Estimates, from a fitted model

# ML-estimated total thermal conductivity [W/(m K)]; ML-estimated bulk modulus [GPa]; ML-estimated Young's modulus [GPa]; ML-estimated thermal expansion coefficient [10⁻⁶/K]
Cd0.73Be0.27Te | 2.02 47 47.4 7.2
Sc7S | 6.7 66 94 11.5
NaSi0.97Ge0.03 | 1.51 24 28.6 31.6
Al0.47Ga0.53As | 16.0 75 107 5.5
Ba2SmSi2N5 | 2.49 110 134 8.9
ZrIn | 27.3 90 145 10.5
AlS | 11.6 32 53 12.0
MnAg2GeTe4 | 0.75 39 35.5 8.1
AlZnI4 | 0.80 12 17.7 25.7
CrNi4As12 | 5.6 120 160 11.5
BaCuSeS | 1.05 49 58 16.2
Sn0.56CuNi1.44S4 | 2.14 90 90 11.6
ScCoO2 [P3m1] | 8.8 150 165 8.0
Sr2Hf(OH)8 | 1.26 48 66 18.7
VCuTe2 | 2.31 53 66 13.2
SrSH4O6 | 1.04 41 38.8 22.9
Sb4Mo2S13 | 1.81 26 41.2 15.2
TiRuAs | 5.6 180 215 10.2
Er0.8Y0.2FeO3 [#62] | 3.73 190 222 9.5
Ca0.73Mg0.27Zn2N2 | 4.87 130 197 11.9
RuSb3 [#204] | 5.0 100 144 9.2
Eu2S3 | 1.92 80 85 13.8
CaZn3Ge2 | 4.98 64 96 17.2
ZnSiHg2 | 22.0 54 30.0 24.1